Neural-network predictions for materials that may not exist (not calculations)

With ML-r²SCAN+rVV10, we obtain for a ScSe (100) (Fm-3m)/KI (110) (Fm-3m) stack a dipole potential step across the interface of 0.7 eV.
With ML-r²SCAN+rVV10, we obtain for a Cu2SnS3 (010) (Cc)/SiC (110) (F-43m) stack a dipole potential step across the interface of 0.0 eV.
Calculations on P-62m Pd2Si(0001) on R-3 NaBiO3(0001) with ML-r²SCAN+rVV10 yield a dipole potential step across the interface of 0.9 eV.
Calculations on a CdSe (111)A (F-43m)/NaErS2 (0001) (R-3m) stack with ML-r²SCAN+rVV10 yield a dipole potential step across the interface of 2.7 eV.
With ML-r²SCAN+rVV10, we obtain for a SrSe (100) (Fm-3m)/SrO (100) (Fm-3m) stack a dipole potential step across the interface of 0.9 eV.
Calculations on a CaGeN2 (001) (I-42d)/Cu2CdSiSe4 (010) (Pmn21) stack with ML-r²SCAN+rVV10 yield a dipole potential step across the interface of -1.0 eV.
Calculations on I4/mmm Ca4As2O(001) on Pnma Sb2Se3(100) with ML-r²SCAN+rVV10 yield a dipole potential step across the interface of -0.8 eV.
Calculations on a Ba2In2O5 (100) (Ima2)/InP (110) (F-43m) stack with ML-r²SCAN+rVV10 yield a dipole potential step across the interface of -0.1 eV.